Estimates, from a fitted model

Columns: ML-estimated energy of formation [eV/atom]; ML-estimated volume per atom V₀ [Å³]
Th3Ni2Pb5F30 = -3.01, 14.2
Y2.93Th0.07Fe5O12 = -2.60, 11.9
Th5Pb3 = -0.49, 31
SrPuO3 = -3.45, 15.5
ThAg3 = -0.16, 21
UPdAg = -0.26, 19.9
Th2MnN3 = -1.59, 14.5
Sr2Pu7 = -0.11, 32